crystal, method, remark, valence offset (film less substrate) [eV]
Fm-3m Li2Se(110) on R-3m RbLaO2(10-14), ML-r2SCAN+rVV10 with HSE06 band edges, -, 0.5
Pb3O4 (100) (Pbam) deposited on BN (100) (F-43m), ML-r2SCAN+rVV10 with HSE06 band edges, -, 0.1
ZnSe (110) (F-43m) deposited on HfO2 (011) (Pbca), ML-r2SCAN+rVV10 with HSE06 band edges, -, 2.4
Ar (111) (Fm-3m) deposited on In2Si2O7 (110) (C2/m), ML-r2SCAN+rVV10 with HSE06 band edges, -, -2.7
Zn3P2 (100) (P42/nmc) deposited on CuSbS2 (001) (Pnma), ML-r2SCAN+rVV10 with HSE06 band edges, -, 0.7
La2O2S (0001) (P-3m1) deposited on CaMg2As2 (0001) (P-3m1), ML-r2SCAN+rVV10 with HSE06 band edges, -, -2.5
Pnma CuSbS2(001) on Cmc21 Bi2SiO5(100), ML-r2SCAN+rVV10 with HSE06 band edges, -, 2.2
GdInO3 (11-20) (P63cm) deposited on CuScO2 (10-10) (P63/mmc), ML-r2SCAN+rVV10 with HSE06 band edges, 4f levels left out, -1.7
Ag2BaS2 (0001) (P-3m1) deposited on BiVO4 (010) (C2/c), ML-r2SCAN+rVV10 with HSE06 band edges, -, 2.1
P63mc ZnO(10-10) on I41/amd CaCrO4(110), ML-r2SCAN+rVV10 with HSE06 band edges, -, 1.6
BaSnO3 (100) (Pm-3m) deposited on LiAlGe (100) (F-43m), ML-r2SCAN+rVV10 with HSE06 band edges, -, -3.4
Pa-3 RuTe2(100) on F-43m BN(110), ML-r2SCAN+rVV10 with HSE06 band edges, -, 1.8